Estimates for ideal, clean interfaces

* NdHg (111)/TbNiSb (100) stack: estimated r2SCAN+rVV10 (remark: this method failed a lab check: work of separation) work of separation 2.3 J/m²
* Hf<sub>5</sub>Ge<sub>3</sub> (0001)/copper indium oxide (01-12) stack: estimated r2SCAN+rVV10 (remark: this method failed a lab check: work of separation) work of separation 2.8 J/m²